Estimates only: a machine-learned model predicted what each named method would give, and no value below is a calculation or measurement. Some random noise has been added.

For reference, the surrogate r2SCAN+rVV10 relaxed adhesion energy (work per area to split the interface, minimized over which surface keeps the impurity) for Sn(100) in contact with rock salt-type TaN(001) across an interface containing 6.2e14 H atoms per square centimetre (remark: this method has passed no lab check, and failed one on pairs that react) is 0.97 J/m2.
The short answer is that the surrogate HSE06 pair dissociation energy (energy needed to split the neutral pair into isolated neutral defects) for the nearest-neighbour pair of a single N atom replacing Ge and Pt at an interstitial site in SiGe (F-43m) is 1.7 eV.
With the surrogate r2SCAN functional, the bulk-to-interface segregation energy for one Cr atom in an interstitial position at the Si(001) face beneath a layer of ZrAg (relaxed from COD 1509569) (remark: an idealized interface) works out to -3.4 eV.
Turning to the defect in Si (Fd-3m) made by adding Ag at an interstitial site to the vacancy-centred P3V cluster (remark: all defects neutral), the surrogate HSE06 stepwise interstitial binding energy amounts to 4.5 eV.
At the surrogate HSE06 level, the binding energy (drop in energy from two distant neutral defects to one neutral pair) for the Br-on-As substitution and Mg substituting for Al in adjacent positions in the zinc-blende AlAs lattice is 2.60 eV.
Property: pair binding energy (neutral charge states, negative if unbound); system: an extra Li atom between lattice sites paired with an interstitial Ru atom at nearest-neighbour distance in SiGe; surrogate HSE06 value: about 1.1 eV.
Modelling the H_i defect at the interface of ScNi2Ga (relaxed from COD 1523490) on Si(111) (remark: an idealized interface) with surrogate r2SCAN, one finds that the minimum segregation energy (interface minus semiconductor interior, at the most favourable site) is about -1.7 eV.
In surrogate r2SCAN, the interface segregation energy (lowest-energy interface site minus semiconductor bulk site) associated with Ni2Si (Co2Si type) on Ge(111) with Cu at an interstitial site at the interface (remark: an idealized interface) is -1.83 eV.
In this work, the interfacial work of separation (both surfaces relaxed, impurity retained by the one that binds it more strongly) for Sc(0001) on Ta-ended CuAl2-type Ta2B(001) with 0.90 ML of B trapped beneath the film (remark: this method has passed no lab check, and failed one on pairs that react) at the surrogate r2SCAN+rVV10 level is 4.29 J/m².
The short answer is that the surrogate r2SCAN+rVV10 relaxed interfacial work of separation for Fe2P-type Pd2Si(11-21) covered first with 7.5 atoms/nm² of N and then with Au(001) (remark: this method has passed no lab check, and failed one on pairs that react) is 1.1 J/m².
In the case of the Sb_Si substitutional defect at the junction of CaBi2 and SiGe(001) (remark: an idealized interface), the segregation energy (negative when the best interface site is more stable than a site inside the semiconductor) from surrogate r2SCAN is about -1.23 eV.
Surrogate r2SCAN+rVV10 puts the relaxed film-substrate work of separation for VC(110) (rock salt structure) covered first with 4.6 atoms/nm² of Cl and then with Ba(110) (remark: this method has passed no lab check, and failed one on pairs that react) at about 2.6 J/m2.
The surrogate r2SCAN value of the segregation energy per atom (most stable interface position minus a position inside the semiconductor) for Be substituting for Si at the interface between WSi2 and Si(001) (remark: an idealized interface) is -1.7 eV.
As for a complex of an empty Ga lattice site and the As_Ga substitutional defect at nearest-neighbour separation in Ga2O3, the binding energy (separated minus paired, all defects neutral) with surrogate HSE06 comes out at about 5.34 eV.
The surrogate r2SCAN interface segregation energy (lowest-energy interface site minus semiconductor bulk site) for In at a site normally held by Ge at the junction of Ni2Si and Ge(110) (remark: an idealized interface) is -1.0 eV.
Turning to the PtGe2/Ge(111) interface with a single Nb interstitial (remark: an idealized interface), the surrogate r2SCAN segregation energy (best interface site versus semiconductor bulk, negative values favour pile-up) amounts to about -2.84 eV.
At the surrogate HSE06 level, the binding energy for Au at an interstitial site and one P atom in place of a host C atom side by side in SiC (P63mc) (remark: all defects neutral) is 2.1 eV.
